Estimates, from a fitted model

For each compound: ML-estimated band gap energy [eV]; ML-estimated formation energy [eV/atom]
PbNa3KO4 = 2.38, -1.5
Sr3B6Pt2Se16 = 1.72, -0.73
Sn2Na2Ba3S8 = 2.71, -1.5
MnS0.02Se1.98 = 1.55, -0.60
Ga3Ca2Rb2As5 = 0.99, -0.77
Li4PbBr5.6F0.4 = 4.07, -1.6
Bi2Te0.54Se2.46 = 0.28, -0.27
TlLi3Se2 = 2.01, -1.1
V2AsO5 (No. 15) = 0.55, -2.2
Mg3Ba4GeP6 = 1.30, -1.0
RhCdBiSe4 = 0.73, -0.46
Ca2Bi2S5 = 1.34, -1.2
IrRb2Br6 = 1.49, -1.2
Cr3TeSe7I6 = 1.00, -0.36
K2PI3O11 = 3.83, -1.1
Ho2CsAsS7 (No. 15) = 2.48, -1.4